> what's the room-temperature ML-estimated total thermal conductivity of TiCo0.4SbFe0.665Pd0.1?
0.063 W/(cm K)

> what's the room-temperature ML-estimated electrical resistivity of CaNbO3?
82 μΩ-cm